Values estimated by a neural network for known or invented materials:

Calculations on GeB2Te (I-42d, #122) with ML-r2SCAN yield a static dielectric constant of 12. Calculations on Ga3FeCo2N6 (P213, #198) with ML-r2SCAN yield a static dielectric constant of 17. With ML-r2SCAN, we obtain for Zn2SnGeSb4 (I-4) a static dielectric constant of 19. Calculations on SrMg5P4 (P-3m1, #164) with ML-r²SCAN and r²SCAN+rVV10 yield a static dielectric constant of 17.